Predictions of a model fitted to DFT (not simulated directly).

We ran ML-r2SCAN + SOC on CsLiLa2Se2S2 (No. 156) and found that its valence-band spin splitting is 0.12 meV.

We ran ML-r2SCAN + SOC on Ba3MoN4 (No. 62) and found that its valence-band spin splitting is 0.00 meV.

We ran ML-r2SCAN + SOC on CsHgTe (No. 76) and found that its valence-band spin splitting is 17.16 meV.

We ran ML-r2SCAN + SOC on MgZnCu6O8 (No. 1) and found that its valence-band spin splitting is 0.18 meV.

We ran ML-r2SCAN + SOC on Ag3VSe4 (Pmn21) and found that its valence-band spin splitting is 3.22 meV.

When LiNO2·H2O (No. 14) is calculated with ML-r2SCAN + SOC, the valence-band spin splitting is 0.00 meV.

We ran ML-r2SCAN + SOC on Mg6SeTe5 (No. 12) and found that its valence-band spin splitting is 0.00 meV.

We ran ML-r2SCAN + SOC on SiP7 (No. 14) and found that its valence-band spin splitting is 0.00 meV.

When BaIn2O3 (No. 218) is calculated with ML-r2SCAN + SOC, the valence-band spin splitting is 0.01 meV.

We ran ML-r2SCAN + SOC on Sr3ScRhO6 (No. 15) and found that its valence-band spin splitting is 0.00 meV.

When Fr4HF3 (No. 221) is calculated with ML-r2SCAN + SOC, the valence-band spin splitting is 0.00 meV.

We ran ML-r2SCAN + SOC on Zn2SnF6 (No. 162) and found that its valence-band spin splitting is 0.00 meV.

When SrZn2Si6O15 (No. 2) is calculated with ML-r2SCAN + SOC, the valence-band spin splitting is 0.00 meV.

When Fr6Cs2K3RbF12 (No. 12) is calculated with ML-r2SCAN + SOC, the valence-band spin splitting is 0.00 meV.

When TiSnO4 (No. 14) is calculated with ML-r2SCAN + SOC, the valence-band spin splitting is 0.00 meV.

When CsRbMn3Ni3F14 (No. 12) is calculated with ML-r2SCAN + SOC, the valence-band spin splitting is 0.00 meV.

We ran ML-r2SCAN + SOC on Rb6Ba3Na2Sn29 (No. 119) and found that its valence-band spin splitting is 8.93 meV.

When La2CSeO8 (No. 1) is calculated with ML-r2SCAN + SOC, the valence-band spin splitting is 1.98 meV.

We ran ML-r2SCAN + SOC on La5AgSe8 (No. 82) and found that its valence-band spin splitting is 0.00 meV.

When O11H7In (No. 4) is calculated with ML-r2SCAN + SOC, the valence-band spin splitting is 0.17 meV.

When CsCu3H8 (No. 59) is calculated with ML-r2SCAN + SOC, the valence-band spin splitting is 0.00 meV.

When Mg2AlNbN4 (Pmn21) is calculated with ML-r2SCAN + SOC, the valence-band spin splitting is 0.21 meV.

We ran ML-r2SCAN + SOC on C14H14HfN2O5S2 (No. 1) and found that its valence-band spin splitting is 0.50 meV.

When Cs2Y2SnS6 (No. 12) is calculated with ML-r2SCAN + SOC, the valence-band spin splitting is 0.00 meV.

We ran ML-r2SCAN + SOC on KU2Tl3Cl8O4 (P1) and found that its valence-band spin splitting is 3.44 meV.

When C4H20B20Te4 (No. 57) is calculated with ML-r2SCAN + SOC, the valence-band spin splitting is 0.00 meV.

We ran ML-r2SCAN + SOC on Ba2GaAlS5 (No. 36) and found that its valence-band spin splitting is 0.07 meV.

We ran ML-r2SCAN + SOC on CsB6H3Cl3 (No. 82) and found that its valence-band spin splitting is 0.08 meV.

We ran ML-r2SCAN + SOC on Cs3TlSb4O12 (No. 1) and found that its valence-band spin splitting is 0.72 meV.

We ran ML-r2SCAN + SOC on Y5AgS8 (No. 82) and found that its valence-band spin splitting is 0.05 meV.

We ran ML-r2SCAN + SOC on LuSc3O6 (Ia-3) and found that its valence-band spin splitting is 0.00 meV.

We ran ML-r2SCAN + SOC on Rb2MgTe2 (No. 87) and found that its valence-band spin splitting is 0.00 meV.